Estimated by a model fitted to DFT

With surrogate r2SCAN, we obtain for In_Ag + V_Ag complex in fcc Ag a diffusion barrier of 0.7 eV.
With estimated HSE06, we obtain for vacancy-mediated Re_Hf (V_Hf partner) in the -3 charge state in HfO2 (space group Pca21) (polar orthorhombic) a migration energy of 3.2 eV.
With surrogate HSE06, we obtain for a complex of a missing Sn atom and a Be atom at an interstitial site in cassiterite (SnO2) (remark: shallow levels aren't counted) a thermodynamic charge transition level (+1/-1) from the valence band of 1.32 eV.
With ML-estimated HSE06, we obtain for an In_Ga substitution next to a Cu_i interstitial in zinc-blende GaP (space group F-43m) an association energy for In_Ga(0) + Cu_i(+1) → In_Ga–Cu_i(+1) of 0.09 eV.
With ML-HSE06, we obtain for the 1NN complex of a single Ca atom replacing In with K on the Ga sublattice in InGaZnO4 (space group P2/m) (an ordered alloy) (remark: shallow levels aren't counted) a 0/-1 charge-state transition energy above the VBM of 0.83 eV.
With surrogate r2SCAN, we obtain for Nb migration by the interstitial mechanism in BN (space group F-43m) (zinc-blende, charge +3) a kinetic barrier to long-range diffusion of 2.09 eV.
Calculations on Al on Ga's site next to C on Sb's site in zinc-blende GaSb (space group F-43m) with surrogate HSE06 yield a binding energy of the -1 complex of 0.12 eV.
With estimated HSE06, we obtain for a complex of Ge substituting for Be and Si in place of one O atom in wurtzite BeO (space group P63mc) (remark: shallow levels aren't counted) an energy of the +4/+2 transition above the valence band top of 1.56 eV.